Learned estimates of DFT results for known or invented materials

When a Mg$_{0.6}$Tm$_{0.4}$O$_{1.2}$/4H-SiC stack is calculated with ML-r²SCAN with hybrid band edges (remark: a learned potential made the glass; this method failed a lab check; 4f levels left out), the ΔE$_c$ (Mg$_{0.6}$Tm$_{0.4}$O$_{1.2}$ relative to 4H-SiC) is -0.02 eV.
When TmMo6S8 in R-3 is calculated with ML-r2SCAN, the bulk modulus is 97 GPa.
When In2PtAuO2 in P4/n is calculated with ML-r2SCAN, the modulus of rigidity is 32.9 GPa.
When HgPtGa6 in C2/m is calculated with ML-r2SCAN, the ω$_p$ is 5.72 eV.
We ran ML-HSE06+SOC on the interface of Ge with AlAsP (P content 43.75%) grown on GaP(110) (remark: this method failed a lab check) and found that its VBO (Ge relative to AlAs$_{0.5625}$P$_{0.4375}$) is 1.56 eV.
When Ga$_2$Sn$_2$S$_5$ in Pna2$_1$, orthorhombic is calculated with ML-r2SCAN, the r2SCAN-calculated ε$_{inf}$ is 7.42.
We ran ML-r2SCAN on Ge(111) with a Nb$_5$Si$_3$ overlayer and found that its interfacial energy γ is 1.20 J m-2.
When Sr$_5$CaTe$_6$ in C2/m, monoclinic is calculated with ML-r²SCAN+rVV10, the hole effective mass m$_p$* is 0.63 m0.
When MgCuBi in P6$_3$mc, hexagonal is calculated with ML-r2SCAN, the bulk modulus is 63 GPa.
When a-Ge–Nb–Ti–O (12.4 at.% Ge, 9.8 at.% Nb, 9.5 at.% Ti and 68.3 at.% O) is calculated with ML-r²SCAN+rVV10 (remark: a learned potential made the glass), the E is 68 GPa.
We ran ML-r2SCAN on Cd$_2$SeTe(001) with a TiCu$_2$Al overlayer and found that its interfacial energy γ is 0.63 J m-2.
When the cubic Ag$_2$O(110)/monoclinic Bi$_2$Ti$_4$O$_{11}$(100) heterojunction is calculated with ML-r²SCAN+rVV10 with HSE06 band edges, the VBO (Ag$_2$O relative to Bi$_2$Ti$_4$O$_{11}$) is 1.54 eV.